Machine-learning estimates, not calculations

| compound | method | remark | separation work [J/m²] |
|---|---|---|---|
| Cu₃Au(111)/Mo-ended CuAl2-structured Mo₂B(001) | surrogate r2SCAN+rVV10 | this method has passed no lab check, and failed one on pairs that react | 3.9 |